ThSnN (101) surface (P4/nmm) / ML-r²SCAN+rVV10 / WF 3.61 eV